Machine-learning estimates, not calculations

At the ML-predicted HSE06 hybrid DFT level, a defect pair of an Al substitutional on Hf and a B substitutional on Hf (Al_{Hf}–B_{Hf}) in polar orthorhombic hafnium oxide (space group Pca21) shows a binding energy for (Al_{Hf}-B_{Hf})^{2-} formed from Al_{Hf}^{1-} + B_{Hf}^{1-} (energy released on pairing) of 0.37 eV.